Surrogate-model predictions

{"compound": "Fm-3m ThN(111)/P6_3mc ZnS(10-10) [4H polytype] interface", "method": "ML-estimated r2SCAN+rVV10", "remark": "this method failed a lab check: work of separation", "work of separation [J m⁻²]": 1.99}
{"compound": "P6_3/mmc Nd(0001)/R-3m Ca2Pt3O8(0001) interface", "method": "ML-estimated r2SCAN+rVV10", "remark": "this method failed a lab check: work of separation", "work of separation [J m⁻²]": 4.03}
{"compound": "I4/mmm NbGa3(101) on P63/mmc TiSe(10-10)", "method": "ML-estimated r2SCAN+rVV10", "work of separation [J m⁻²]": 1.58}
{"compound": "P2_13 PtAl(111)/P-3m1 ZrSe2(0001) interface", "method": "ML-estimated r2SCAN+rVV10", "remark": "this method failed a lab check: work of separation", "work of separation [J m⁻²]": 1.19}